Estimates, from a fitted model

Each compound, then its ML-estimated heat of formation [eV/at.]
Cs2W2O7, -2.32
Ba3SmSbFe6As6, -0.71
orthorhombic YBrO (Pmmn), -3.30
In2SiO5 (Pnnm), -2.39
Ag2P, 0.02
SCl4 (C2/c), -0.30
CsZnN, -0.17
NiPd3, -0.04